Machine-learning estimates, not calculations

Formula; Method; Remark; Work of separation [J m⁻²]
Nb3Al2C (110)/Co2FeAl (110); ML-predicted r2SCAN+rVV10; -; 3.6
ZrSi2 (021)/AlInP2 (112) [zincblende (110)]; ML-predicted r2SCAN+rVV10; this method failed a lab check: work of separation; 1.4
TlBr (110)/Na2HgO2 (001); ML-predicted r2SCAN+rVV10; -; 0.3
YSb (100)/Mg (0001); ML-predicted r2SCAN+rVV10; -; 0.9
AgMg(110) on TiO2(110) (rutile structure); ML-predicted r2SCAN+rVV10; this method failed a lab check: a work of adhesion's change between two substrates; 1.6
Ni3P (110)/VTc (110); ML-predicted r2SCAN+rVV10; -; 4
R-3c InF3(11-20) on P42/mnm MgTa2O6(100); ML-predicted r2SCAN+rVV10; -; 1.8
PaIr3 (100)/HfSi2 (010); ML-predicted r2SCAN+rVV10; -; 5.7
Fm-3m Pt(111) on P42/mnm CrO2(100); ML-predicted r2SCAN+rVV10; -; 1.5
Ni2Si (101)/CuPN2 (100); ML-predicted r2SCAN+rVV10; this method failed a lab check: work of separation; 3
cubic TaN (100)/Ga2Te5 (101); ML-predicted r2SCAN+rVV10; this method failed a lab check: work of separation; 1.1
Rh (111)/cubic ZnS (100); ML-predicted r2SCAN+rVV10; this method failed a lab check: work of separation; 2.3
Na2O (110) (antifluorite structure)/Tl (0001) interface; ML-predicted r2SCAN+rVV10; this method failed a lab check: a work of adhesion's change between two substrates; 0.8
PrPt2 (100)/hexagonal MoS2 (0001); ML-predicted r2SCAN+rVV10; this method failed a lab check: work of separation; 1.1
P63/mmc Re(0001) on Fm-3m Li2Te(111); ML-predicted r2SCAN+rVV10; this method failed a lab check: work of separation; 0.9
In (101)/BaMoO3 (110); ML-predicted r2SCAN+rVV10; -; 0.8